Output of a DFT surrogate for real and hypothetical materials (not simulated directly):

an ML model of the study of adsorption in HSE06 (starting from r2SCAN's structures) run on Bi3As2Se2 in R-3m, (0001)-oriented surface finished: hybrid-DFT (HSE06) adsorption energy for *S = 0.56 eV